{"compound": "cobalt(IV) oxide", "space_group": "#29", "system": "(110) surface, from the bulk band edges", "method": "ML-r²SCAN+U", "ionization potential [eV]": 7.34}
{"compound": "PdZr5Sb3", "space_group": "#193", "method": "ML-r2SCAN", "estimated bandgap energy [eV]": 0.00}
{"compound": "amorphous Si89Sc11 oxide", "method": "an ML model of a learned potential", "dens. [g/cm3]": 2.28}
{"compound": "CaBaB4F16", "space_group": "#118", "method": "ML-G0W0 with spin-orbit coupling", "estimated bandgap energy [eV]": 11.26}
{"compound": "C2/c Pd5B2(201) deposited on P42/mnm V8N(110)", "method": "ML-r²SCAN+rVV10", "remark": "this method failed a lab check", "W_sep [J m⁻²]": 4.81}
{"compound": "strontium titanium trioxide", "space_group": "#99", "system": "(110) surface, from the bulk band edges", "method": "ML-r2SCAN", "ionization potential [eV]": 6.39}
{"compound": "OsZr electrode on Al2O3, interfacial oxygen 2 nm⁻²", "method": "ML-r2SCAN", "remark": "a learned potential made the glass; this method failed a lab check", "effective work function (EWF) [eV]": 3.73}
{"compound": "LaZn3As3", "space_group": "Ama2", "method": "ML-r²SCAN+rVV10", "mean linear CTE at 300 K [×10⁻⁶ K⁻¹]": 11.9}
{"compound": "amorphous SiO2/HfO2 with an oxide layer of 50% Sr and 50% Nb", "method": "ML-r2SCAN", "remark": "a learned potential made the glass; this method failed a lab check; the HfO2 is largely crystalline", "threshold voltage shift [V]": -0.661}
{"compound": "C10H13ClN2O3P", "space_group": "#4", "method": "ML-HSE06", "estimated bandgap energy [eV]": 4.03}
{"compound": "Ti2SiC3", "space_group": "#160", "system": "neutral vacancy on the Ti sublattice, Ti-rich limit", "method": "ML-r2SCAN", "formation energy [eV]": 6.01}
{"compound": "Al4SiO8", "space_group": "#12", "system": "Mg replacing Al, under the most favorable growth conditions for the defect", "method": "ML-r²SCAN with HSE06 band edges", "remark": "further charges may be stable", "E_form (E_F at midgap) [eV]": -0.23}
{"compound": "AlNbO4", "space_group": "P-421m", "system": "at 300 K", "method": "ML-r2SCAN", "monoisotopic lattice thermal conductivity [W m-1 K-1]": 7.0}
{"compound": "crystalline Ta3ZnN4 electrode on Al2O3, interfacial oxygen 4.5 nm⁻²", "method": "ML-r2SCAN", "remark": "a learned potential made the glass", "work per unit area to separate the interface without relaxation [J m⁻²]": 3.99}
{"compound": "non-crystalline tungsten-zirconium-silicon (80 at.% W, 5 at.% Zr and 15 at.% Si)", "method": "ML-r2SCAN", "remark": "a learned potential made the glass; the modulus is about 15% above a fully relaxed glass's", "Young's modulus [GPa]": 221}
{"compound": "Si(111) covered by Re3B", "method": "ML-r²SCAN with HSE06 band edges", "remark": "this method failed a lab check", "electron Schottky barrier [eV]": 0.54}